Properties predicted by machine learning for possibly hypothetical materials (not calculations).

Compound, Symmetry, Theory, Remark, Result
PrAlGeH (102), P4/nmm, ML-r2SCAN meta-GGA, -, workfunction 3.69 eV
CaCu2AuB, I4mm, ML-r2SCAN meta-GGA, -, formation energy from the elements -0.18 eV per atom
CH3CsN2O, P-1, ML-r²SCAN+rVV10, -, effective mass of electrons 0.73 m_e
HgAs4 (100), P41212, ML-r²SCAN+rVV10, -, surface energy 0.44 J/m2
amorphous Zn31Si26In22Ga21 oxide, -, ML-r²SCAN+rVV10, a learned potential made the glass, mass density (ρ) 4.85 g cm⁻³
MgFeGe4, I4/mcm, "ML-r²SCAN, quasi-harmonic to first order", -, average linear CTE at 300 K (r2SCAN) 16.5 ppm/K
"Si0.3125Ge0.6875/ZnSe0.875Te0.125 heterojunction, strained to CdS0.25Te0.75 (001)", -, ML-HSE06 + SOC, this method failed a lab check, conduction band offset of the second layer with respect to the first layer 0.55 eV
Zr2Nb5Pb, P4/mmm, ML-r2SCAN meta-GGA, -, unscreened plasma frequency 4.50 eV
Bi3GaO6, Cmc21, "ML-r²SCAN, quasi-harmonic to first order", -, average linear CTE at 300 K (r2SCAN) 12.5 ppm/K
amorphous Si96Pd4 oxide, -, ML-r2SCAN meta-GGA, a learned potential made the glass, predicted E_g (with band tails) 4.45 eV
cubic Fe(110) on top of cubic SrTiO3(100), -, ML-r²SCAN+rVV10, this method failed a lab check, work of separation W_sep 2.08 J/m2
amorphous Te81As12Ga7, -, ML-r²SCAN with HSE06's shift, a learned potential made the glass; this method failed a lab check, predicted Tauc optical gap 0.61 eV